Calculated results with some random noise added

Q: What does approximate HSE06 give for a complex of a C_O substitution and a vacant O site in bixbyite In2O3 (remark: the host may rearrange around C_O–v_O(+4))?
A: The energy of the +4/0 transition above the valence band top is 2.16 eV.

Q: What does approximate HSE06 give for the S_P-Si_In complex in zinc-blende InP (remark: at or just beyond a band edge in HSE06)?
A: The transition level above valence band (+1/0) is 0.86 eV.

Task: estimate the approximate HSE06 result for the Mg_Hf-Sc_Hf pair in HfO2 (Pca21) (remark: the host may rearrange around Mg_Hf–Sc_Hf(+1)).
Answer: transition level for +1/0 relative to the VBM 0.65 eV

Task: estimate the approximate HSE06 result for the Be_C-Sn_C pair in C (Fd-3m).
Answer: ε(+1/0) − E_V 1.18 eV